Estimates, from a fitted model

For each compound: ML-estimated volume per atom [Å^3]; ML-estimated bulk modulus [GPa]; ML-estimated formation enthalpy [eV atom⁻¹]; ML-estimated shear modulus [GPa]; ML-estimated highest optical phonon frequency [cm⁻¹]
Cs₆Zn₃Ir₂Br₆Cl₁₂ 30.2 16 -1.57 7.8 320
SrTeSiS₆ 24.4 33 -0.85 15.7 530
Gd₄Ge₂Se₃O₇ 16.06 110 -2.75 48.3 660
MnTl2PbS4 25.3 31 -0.50 14.0 330
Ho₁₁Ni₄Ge₆ 21.5 90 -0.83 44.8 220
Sc3Ir0.95Ni0.05C4 (Immm) 11.53 200 -0.66 121 900
BaPdF₆ 14.28 46 -2.55 21.3 590
GdAgSe3As 24.2 46 -0.94 20.5 250
K3Ca2FeO6 15.09 71 -2.15 35.6 620
CaCr₂O₉ 15.64 25 -1.70 13.3 1000
Fe₀.₈B₀.₂F₃ 13.00 30 -2.62 21.7 920
K₂YbSi₄O₁₀F 14.49 65 -3.21 35.3 1200
Mg₀.₂₅Mn₀.₇₅V₂HPb₂O₉ 13.29 56 -1.96 26.8 1500
RbH₆C₃O₃I 13.44 12 -0.74 6.6 3200
TlSbNO₃F₃ 15.92 21 -1.32 9.8 1200
TbIrAs 18.99 140 -1.07 59 230